Learned estimates of DFT results for possibly hypothetical materials:

[ML-r²SCAN+rVV10 with HSE06 band edges] GaN(0001)B (P63mc)/TiS2(0001) (P-3m1) interface: valence band offset ΔE_v (positive if lower in TiS2) = -0.92 eV
[ML-r²SCAN+rVV10 with HSE06 band edges] Mg2NF(101) (I41/amd)/CaGeN2(001) (I-42d) interface: valence band offset ΔE_v (positive if lower in CaGeN2) = -0.10 eV
[ML-r²SCAN+rVV10 with HSE06 band edges] Na3OCl(110) (Pm-3m)/Ge(110) (Fd-3m) interface: valence band offset ΔE_v (positive if lower in Ge) = -2.25 eV
[ML-r²SCAN+rVV10 with HSE06 band edges] P-1 HfZrO4(001) [baddeleyite (001)] on Pm-3m Na3OCl(100): valence band offset ΔE_v (positive if lower in Na3OCl) = -0.51 eV
[ML-r²SCAN+rVV10 with HSE06 band edges] IrF3(01-12) (R-3c)/SrZn2P2(0001) (P-3m1) interface, coincidence cell 2: valence band offset ΔE_v (positive if lower in SrZn2P2) = -0.63 eV
[ML-r²SCAN+rVV10 with HSE06 band edges] ZrO2(110) (Pca21)/CaCN2(01-12) (R-3m) interface: valence band offset ΔE_v (positive if lower in CaCN2) = -1.40 eV
[ML-r²SCAN+rVV10 with HSE06 band edges] NaCl(100) (Fm-3m)/CuBS2(101) (I-42d) interface: valence band offset ΔE_v (positive if lower in CuBS2) = -3.07 eV
[ML-r²SCAN+rVV10 with HSE06 band edges] F-43m ZnS(100) on Pnma CsPbBr3(010): valence band offset ΔE_v (positive if lower in CsPbBr3) = -0.75 eV
[ML-r²SCAN+rVV10 with HSE06 band edges] CaS(100) (Fm-3m)/SrMoO4(001) (I41/a) interface: valence band offset ΔE_v (positive if lower in SrMoO4) = 2.87 eV
[ML-r²SCAN+rVV10 with HSE06 band edges] TiNb3O6(10-11) (R-3)/BaMoO4(101) (I41/a) interface: valence band offset ΔE_v (positive if lower in BaMoO4) = 3.75 eV
[ML-r²SCAN+rVV10 with HSE06 band edges] Fm-3m HfO2(111) on P21/c LaVO4(001): valence band offset ΔE_v (positive if lower in LaVO4) = 0.93 eV
[ML-r²SCAN+rVV10 with HSE06 band edges] BaGeF6(11-20) (R-3m)/PtP2(110) (Pa-3) interface: valence band offset ΔE_v (positive if lower in PtP2) = -5.34 eV